Estimates, from a fitted model

# ML-estimated modulus of compression [GPa]
CaSi₂NiS₆: 46
Y₂Se₃: 55
Mo₆FeS₈: 110
orthorhombic TmYO₃ (Pnma): 160
LaPtGe₀.₉Si₀.₁: 130
Sm₂La₂SrO₇: 120
Ba3V3Cr2O12: 80
Ba₀.₉₂Ni₄Sb₆.₅S₅.₅: 78
CoInF₆: 22
cubic Ta₀.₇₅Ge₀.₂₅ (Im3̄m): 200
rhombohedral TlEu₂ (R3̄m): 24
Be0.95Ca0.05O: 170
InGd₂C₂: 80
cubic CrCoPt (Fm3̄m): 210
Tl₀.₂₅Bi₀.₇₅: 38
PMoCo: 240